{"formula": "In0.5Ga0.5P/In0.125Ga0.875As0.6875Sb0.3125 on GaAs(001)", "xc": "ML-HSE06+SOC", "estimated energy gap of In0.125Ga0.875As0.6875Sb0.3125 [eV]": 0.7}
{"formula": "interface of InxGa1−xP (x = 0.5625) with GaAs1−xPx (x = 0.25) (substrate: In0.75Al0.25As(001))", "xc": "ML-HSE06+SOC", "estimated energy gap of GaAs0.75P0.25 [eV]": 0.53}
{"formula": "In0.25Ga0.75P0.375Sb0.625/In0.1875Al0.8125As0.1875Sb0.8125 on GaP0.1875Sb0.8125(001)", "xc": "ML-HSE06+SOC", "estimated energy gap of In0.1875Al0.8125As0.1875Sb0.8125 [eV]": 1.3}
{"formula": "In0.375Ga0.625As0.0625Sb0.9375/In0.3125Al0.6875As0.5625Sb0.4375 on InP(110)", "xc": "ML-HSE06+SOC", "estimated energy gap of In0.3125Al0.6875As0.5625Sb0.4375 [eV]": 1.3}
{"formula": "interface of Al0.3125Ga0.6875P0.8125Sb0.1875 with InxAl1−xAs (x = 0.0625) (substrate: GaAs(001))", "xc": "ML-HSE06+SOC", "estimated energy gap of In0.0625Al0.9375As [eV]": 1.9}
{"formula": "interface of In0.25Ga0.75As0.1875Sb0.8125 with InAs1−xPx (x = 0.125) (substrate: GaAs(110))", "xc": "ML-HSE06+SOC", "estimated energy gap of InAs0.875P0.125 [eV]": 0.47}
{"formula": "interface of InAs with AlP (substrate: In0.3125Al0.6875As(001))", "xc": "ML-HSE06+SOC", "estimated energy gap of AlP [eV]": 1.6}
{"formula": "interface of CdS0.3125Se0.5625Te0.125 with Zn0.375Cd0.0625Mg0.5625Se0.8125Te0.1875 (substrate: GaSb(110))", "xc": "ML-HSE06+SOC", "estimated energy gap of Zn0.375Cd0.0625Mg0.5625Se0.8125Te0.1875 [eV]": 2.1}
{"formula": "interface of InAs with ZnxCd1−xSe (x = 0.5) (substrate: InP(001))", "xc": "ML-HSE06+SOC", "estimated energy gap of Zn0.5Cd0.5Se [eV]": 1.7}
{"formula": "Al0.5Ga0.5As/AlAs on Al0.5Ga0.5As(001)", "xc": "ML-HSE06+SOC", "estimated energy gap of AlAs [eV]": 2.0}
{"formula": "interface of ZnxCd1−xSe (x = 0.25) with In0.0625Al0.9375As0.625Sb0.375 (substrate: InP(001))", "xc": "ML-HSE06+SOC", "estimated energy gap of In0.0625Al0.9375As0.625Sb0.375 [eV]": 1.6}
{"formula": "GaP/In0.375Al0.4375Ga0.1875P on GaAs(110)", "xc": "ML-HSE06+SOC", "estimated energy gap of In0.375Al0.4375Ga0.1875P [eV]": 2.2}
{"formula": "Al0.9375Ga0.0625As/InAs0.875Sb0.125 on AlAs0.4375P0.5625(001)", "xc": "ML-HSE06+SOC", "estimated energy gap of InAs0.875Sb0.125 [eV]": 0.16}
{"formula": "interface of InAs with InAs1−xPx (x = 0.875) (substrate: InAs(110))", "xc": "ML-HSE06+SOC", "estimated energy gap of InAs0.125P0.875 [eV]": 0.8}
{"formula": "interface of Al0.75Ga0.25As0.25Sb0.75 with In0.25Al0.5625Ga0.1875As0.375Sb0.625 (substrate: InAs(001))", "xc": "ML-HSE06+SOC", "estimated energy gap of In0.25Al0.5625Ga0.1875As0.375Sb0.625 [eV]": 1.1}
{"formula": "interface of ZnS1−xTex (x = 0.4375) with GaAs1−xSbx (x = 0.375) (substrate: Zn0.5Mg0.5S(110))", "xc": "ML-HSE06+SOC", "estimated energy gap of GaAs0.625Sb0.375 [eV]": 0.7}
{"formula": "interface of InxAl1−xP (x = 0.1875) with Al0.0625Ga0.9375P0.875Sb0.125 (substrate: In0.0625Ga0.9375As(001))", "xc": "ML-HSE06+SOC", "estimated energy gap of Al0.0625Ga0.9375P0.875Sb0.125 [eV]": 1.5}
{"formula": "GaAs0.8125P0.1875/Al0.625Ga0.375As0.8125Sb0.1875 on Si0.96875Sn0.03125(001)", "xc": "ML-HSE06+SOC", "estimated energy gap of Al0.625Ga0.375As0.8125Sb0.1875 [eV]": 1.2}
{"formula": "GaAs0.5Sb0.5/Zn0.1875Mg0.8125Se on InP(001)", "xc": "ML-HSE06+SOC", "estimated energy gap of Zn0.1875Mg0.8125Se [eV]": 3.2}
{"formula": "interface of Hg0.0625Zn0.9375Se0.75Te0.25 with Si1−xGex (x = 0.21875) (substrate: Ge(110))", "xc": "ML-HSE06+SOC", "estimated energy gap of Si0.78125Ge0.21875 [eV]": 0.9}
{"formula": "In0.125Ga0.875As/Al0.0625Ga0.9375As on InP(001)", "xc": "ML-HSE06+SOC", "estimated energy gap of Al0.0625Ga0.9375As [eV]": 0.7}
{"formula": "Ge/Al0.1875Ga0.8125As on ZnSe(110)", "xc": "ML-HSE06+SOC", "estimated energy gap of Al0.1875Ga0.8125As [eV]": 1.5}
{"formula": "interface of AlAs1−xPx (x = 0.125) with In0.375Al0.125Ga0.5As0.9375Sb0.0625 (substrate: In0.0625Ga0.9375As(110))", "xc": "ML-HSE06+SOC", "estimated energy gap of In0.375Al0.125Ga0.5As0.9375Sb0.0625 [eV]": 0.9}
{"formula": "interface of In0.125Al0.875As0.4375P0.5625 with GaP1−xSbx (x = 0.3125) (substrate: In0.6875Al0.3125P(001))", "xc": "ML-HSE06+SOC", "estimated energy gap of GaP0.6875Sb0.3125 [eV]": 1.3}
{"formula": "interface of InxGa1−xAs (x = 0.75) with Si1−xGex (x = 0.21875) (substrate: In0.5Al0.5As(001))", "xc": "ML-HSE06+SOC", "estimated energy gap of Si0.78125Ge0.21875 [eV]": 0.39}
{"formula": "In0.375Ga0.625As/Al0.5625Ga0.4375As0.375P0.625 on InP(001)", "xc": "ML-HSE06+SOC", "estimated energy gap of Al0.5625Ga0.4375As0.375P0.625 [eV]": 1.3}
{"formula": "interface of AlxGa1−xP (x = 0.3125) with InSb (substrate: AlAs0.5P0.5(110))", "xc": "ML-HSE06+SOC", "estimated energy gap of InSb [eV]": 0.08}
{"formula": "interface of In0.25Ga0.75As0.3125Sb0.6875 with AlSb (substrate: In0.25Al0.75Sb(001))", "xc": "ML-HSE06+SOC", "estimated energy gap of AlSb [eV]": 1.4}
{"formula": "interface of InxAl1−xSb (x = 0.5625) with In0.125Al0.1875Ga0.6875Sb (substrate: Hg0.25Mg0.75Se(110))", "xc": "ML-HSE06+SOC", "estimated energy gap of In0.125Al0.1875Ga0.6875Sb [eV]": 0.7}
{"formula": "In0.8125Al0.1875P/Al0.0625Ga0.9375As0.6875P0.3125 on GaAs(001)", "xc": "ML-HSE06+SOC", "estimated energy gap of Al0.0625Ga0.9375As0.6875P0.3125 [eV]": 1.6}
{"formula": "interface of Si with Sn1−xGex (x = 0.25) (substrate: Si0.625Ge0.375(001))", "xc": "ML-HSE06+SOC", "estimated energy gap of Sn0.75Ge0.25 [eV]": 0.20}
{"formula": "Al0.5625Ga0.4375As0.0625Sb0.9375/In0.8125Ga0.1875As0.5P0.5 on InP(001)", "xc": "ML-HSE06+SOC", "estimated energy gap of In0.8125Ga0.1875As0.5P0.5 [eV]": 0.9}